Read every value below as a machine-learned estimate of what the stated method would give, not as a calculation or measurement. Some random noise has been added.

Density functional theory with ML-HSE06 hybrid DFT puts the interstitial trapping energy for a monovacancy with one S substituted in its first shell in Si after capturing Li at an interstitial site (remark: all defects neutral) at 1.9 eV.
Within ML-r2SCAN meta-GGA, the bulk-to-interface segregation energy for an interstitial Au atom at the ScGe/SiGe(100) interface (remark: an idealized interface) comes to -1.5 eV.
With ML-r2SCAN meta-GGA, the segregation energy (energy change on moving the dopant from inside the semiconductor to its most stable interface site) for a-Al2Si2O7 on Ge(100) with a single C interstitial at the interface (remark: an idealized interface; a learned potential made the glass) is -3.1 eV.
In the ML-r2SCAN meta-GGA description of the TiAl/Si(111) heterointerface hosting one Be atom in place of a host Si atom (remark: an idealized interface), the segregation energy (dopant energy at the best interface site minus that inside the semiconductor) is -1.53 eV.
Checked the ML-HSE06 hybrid DFT E_bind (neutral pair from neutral constituents, isolated defects minus complex) for interstitial Na next to interstitial O in monoclinic ZrO2 (P21/c) and got about 2.4 eV.
Estimated cluster binding energy (isolated neutral vacancy and dopants minus the neutral cluster) for the Se3NV complex in diamond-cubic Ge (Fd-3m) (ML-HSE06 hybrid DFT): 8.1 eV.
ML-HSE06 hybrid DFT attachment energy (one extra neutral interstitial joining a neutral cluster, positive if bound) for Si-I containing interstitial F attached to a single N3V defect: 3.59 eV.
The predicted interfacial work of separation for an interface holding Mn at an areal density of 13.4 nm^-2 between Pd(111) and KTaO3(110) (remark: not checked against measurements), using ML-r2SCAN meta-GGA, is 1.5 J/m^2.
Next is a Fe$_{\mathrm{Ge}}$-Ca$_{\mathrm{Ge}}$ pair in zincblende SiGe (an ordered alloy), where ML-HSE06 hybrid DFT puts the binding energy (neutral defects, positive means attraction) at 1.4 eV.
ML-r²SCAN+rVV10 relaxed separation work (lower of the values for leaving the impurity on the film or on the substrate) for Mg(0001) on W-ended W2B(001) with 0.45 ML of S between them (remark: this method has passed no lab check, and failed one on pairs that react): 1.58 J/m^2.
Method: ML-HSE06 hybrid DFT; property: binding energy (positive if they attract) (between neutral defects); structure: a cadmium–hafnium defect pair (Cd_Si–Hf_Ge) in zinc blende Si0.5Ge0.5 (F-43m, #216, alloy in an ordered configuration); value: about 0.5 eV.
In this work, the work of separation (relaxed separated slabs minus the joined interface, per unit area, with the impurity on its preferred side) for the Sn(100)/HfN(001) interface after the addition of Cr at 2/3 monolayer coverage (remark: this method has passed no lab check, and failed one on pairs that react) at the ML-r²SCAN+rVV10 level is 3.6 J/m^2.
For the Bi(0001)/NiSi(210) interface with 1.1e15 S atoms per square centimetre (remark: not checked against measurements), the interfacial work of separation (both surfaces relaxed, impurity retained by the one that binds it more strongly) expected from ML-r2SCAN meta-GGA is 0.3 J/m^2.
For reference, the ML-HSE06 hybrid DFT complex binding energy (positive = bound) for neutral defects for a scandium–rhenium defect pair (Sc_i–Re_Si) in β-silicon nitride is 5.0 eV.
This section concerns the Zr(0001)/AlF3(11-20) junction incorporating 2.9e14 atoms/cm² of S (remark: this method failed a lab check: a work of adhesion's change between two substrates), whose work of separation (relaxed separated slabs minus the joined interface, per unit area, with the impurity on its preferred side) in ML-r²SCAN+rVV10 is 1.1 J/m^2.
Note that the ML-r2SCAN meta-GGA segregation energy (minimum dopant energy over interface sites minus its energy within the semiconductor) for the ZrC (rock salt)/Si(110) heterointerface hosting one Pt atom in an interstitial position (remark: an idealized interface) is -3.45 eV.
As for the Co_{i}–S_{O} complex in tetragonal germanium dioxide, the binding energy of the complex (neutral pair from neutral constituents, energy cost of separating the pair) with ML-HSE06 hybrid DFT comes out at 0.84 eV.
